Approximate values from a learned model for materials that may not exist.

LaNdBi<sub>6</sub>Cl<sub>8</sub>O<sub>8</sub> (Cm); ML-r2SCAN with spin–orbit coupling; energy separation of the spin-split conduction bands 80.8 meV
ZnGa2SiO6 (Imma); ML-r2SCAN; net magnetic moment μ 0.000 μB/atom
MgZn3Ni6Sn3O16 (P-1); ML-r2SCAN+U shifted to the HSE06 gap; refractive index along the c axis at 589 nm 2.03
BaGeReSi2 (P4/nmm); ML-r2SCAN; imaginary part of the dielectric constant due to interband transitions at 0.5 eV 34.6
La9As3PSeS5 (P2/m); ML-r2SCAN+rVV10; imaginary part of the dielectric constant due to interband transitions at 5 eV 6.56
BaSe3 (Aea2); ML-r2SCAN+rVV10 and r2SCAN; hole-polaron mass m<sub>pol</sub> 1.22 m_0
Sc6HgS5 (C2/m); ML-r2SCAN; imaginary part of the relative permittivity at 633 nm 11.9
Ca8Pd2Sb (C2/m); ML-r2SCAN; bare Drude plasma energy 2.27 eV
Mg<sub>3</sub>Ru<sub>2</sub>PtSn<sub>3</sub> (P-62m); ML-r2SCAN; 550 nm reflectance 41.9 %
Li<sub>2</sub>HgGeSe<sub>2</sub>S<sub>2</sub> (Fmm2); ML-r2SCAN; maximum phonon frequency 426 cm⁻¹
SrTiTeO<sub>6</sub> (P312), neutral missing O atom (V<sub>O</sub>); ML-r2SCAN; change in total supercell magnetisation on introducing a vacancy -0.002 μ_B
La<sub>2</sub>PdPt<sub>3</sub>Si<sub>4</sub> (P-4m2); ML-r2SCAN; optical dielectric constant (real part, 633 nm) -1.5
Ca2Pt4SiAs3 (P-4m2); ML-r2SCAN; 633 nm reflectance 52.8 %
Sc3YO (Cm); ML-r2SCAN; energy of cohesion 5.11 eV/atom
In<sub>2</sub>RuO<sub>6</sub> (P321); ML-r2SCAN; V/N 11.9 Å³ per atom
MgFe<sub>4</sub>Al (F-43m); ML-r2SCAN; imaginary part of the relative permittivity at 633 nm 17.8
Mg2AuSn2 (P-1); ML-r2SCAN; lowest plasmon excitation energy 12.4 eV
BeAlSiO4(OH) (P21/c); ML-r2SCAN; refractive index 1.657
Be3Cu6C2 (R-3c); ML-r2SCAN; DOS(E<sub>F</sub>) 0.250 per eV per atom
Y(0001) on ZrO2(111) (baddeleyite structure); ML-r2SCAN+rVV10 (remark: this method failed a lab check); min(W<sub>sep</sub>, 2γ_metal) 2.06 J m-2
Sc<sub>3</sub>Si<sub>3</sub>Ag<sub>10</sub>Pt<sub>9</sub>Au<sub>8</sub> (Imm2); ML-r2SCAN; plasma frequency along the direction where it is highest 4.47 eV
Ce<sub>2</sub>La<sub>2</sub>O<sub>7</sub> (Cmc2<sub>1</sub>); ML-r2SCAN+U; V/N 15.6 Å³ per atom
KTlSrCl<sub>6</sub> (P-31c); ML-r2SCAN+rVV10; specific heat c<sub>v</sub> at 298 K 0.395 J g⁻¹ K⁻¹
ScIn<sub>4</sub>Al<sub>3</sub> (R-3m); ML-r2SCAN; 550 nm reflectance 76.0 %